Output of a DFT surrogate (not calculations):

At the ML-DFT-r2SCAN level, cuprous chromite (CuCrO2) (Pna2_1, No. 33) shows a mean phonon frequency of 335 cm-1.